| Crystal | Symmetry | Theory | Elastic constant C66 [GPa] |
|---|---|---|---|
| Sr2NbPt4Al3 | P-4m2 | ML-r²SCAN | 29.2 |
| Sr2Au3Ga | Cm | ML-r²SCAN | 19.2 |
| Sr2MgCo4Ga3 | P-4m2, No. 115 | ML-r²SCAN | 32.8 |
| LiNiPd2 | P4/mmm, No. 123 | ML-r²SCAN | 59.2 |
| MnPd2Te6 | C2/m, No. 12 | ML-r2SCAN+rVV10 | 11.9 |
| CdSi4SbTe8 | Pmc21 | ML-r2SCAN+rVV10 | 16.2 |
| MgSc4Se5 | I4/m, No. 87 | ML-r²SCAN | 43.5 |
| ThZrGa4 | Cmcm, No. 63 | ML-r²SCAN | 61.6 |
| La2Mn3FeAu4 | P-4m2, No. 115 | ML-r²SCAN | 26.3 |
| BaC3O2H6S | P-1, No. 2 | ML-r2SCAN+rVV10 | 12.3 |
| ZrWAu | P2_1/m, No. 11 | ML-r²SCAN | 85.6 |
| BeInGaSe4 | I-4, No. 82 | ML-r²SCAN | 35.7 |
| LaAuGa6 | P4/mmm, No. 123 | ML-r²SCAN | 30.1 |
| Pd6AuZn | I4/mmm | ML-r²SCAN | 60.0 |
| HfZr3Mn4Ge8 | I4mm, No. 107 | ML-r²SCAN | 86.7 |
| La2NiRh6 | Amm2 | ML-r²SCAN | 51.5 |
| La2RuIr3Cu4 | P-4m2 | ML-r²SCAN | 48.2 |
| MgRh5Zn4 | P4/mmm | ML-r²SCAN | 111.4 |
| CuAg3Zn4 | P4/mmm | ML-r²SCAN | 48.9 |
| CaMg3Sn3 | Cmcm | ML-r²SCAN | 21.2 |
| Sr3Zn4Si4 | Immm, No. 71 | ML-r²SCAN | 46.7 |
| AsSn2 | Pbca | ML-r²SCAN | 26.7 |
| CaY2Fe | C2/m | ML-r²SCAN | 18.7 |
| ICl | Cmcm | ML-r2SCAN+rVV10 | 7.7 |